Estimated by a model fitted to DFT

ML-estimated r2SCAN+rVV10 gives Fe(111) deposited on SnF3(111) (remark: this method failed a lab check: work of separation) a work of separation of 1.19 J/m².
ML-estimated r2SCAN+rVV10 gives FePd(101) deposited on CoSn(0001) a work of separation of 3.94 J/m².
ML-estimated r2SCAN+rVV10 gives Sn(100) on BeAl2O4(101) (olivine structure) (remark: this method failed a lab check: a work of adhesion's change between two substrates) a work of separation of 0.65 J/m².
ML-estimated r2SCAN+rVV10 gives MgSiN2(100) (β-NaFeO2 structure) with a Cu3Au(111) overlayer (remark: this method failed its lab check) a work of separation of 1.72 J/m².
ML-estimated r2SCAN+rVV10 gives Co2B(211) deposited on triclinic HfZrO4(110) [baddeleyite (110)] (remark: this method failed a lab check: work of separation) a work of separation of 1.46 J/m².
ML-estimated r2SCAN+rVV10 predicts that Pm-3m YPt3(100) on I41/a BaMoO4(001) (remark: this method failed a lab check: work of separation) has a work of separation of 1.23 J/m².
ML-estimated r2SCAN+rVV10 gives LaCuO2(01-12) deposited on CsCuO(110) a work of separation of 0.61 J/m².
ML-estimated r2SCAN+rVV10 predicts that InSe(0001) (P63/mmc) deposited on ThSiO4(100) has a work of separation of 0.3 J/m².
ML-estimated r2SCAN+rVV10 gives TiN(100) deposited on WB2(10-12) a work of separation of 2.61 J/m².
ML-estimated r2SCAN+rVV10 predicts that RuO2(100) deposited on Te2O5(100) (remark: this method failed a lab check: work of separation) has a work of separation of 1.84 J/m².
ML-estimated r2SCAN+rVV10 gives PdCu3(111) deposited on CuInTe2(001) (remark: this method failed a lab check: work of separation) a work of separation of 1.74 J/m².
ML-estimated r2SCAN+rVV10 predicts that Sn(101) deposited on Pt2Ge3(201) has a work of separation of 1.53 J/m².